1. Ba2PbTeO6 [Fm-3m]: ML-r2SCAN hole mass 0.63 m_e
2. Ca2TiSnO6 [R3]: ML-r2SCAN hole mass 4.5 m_e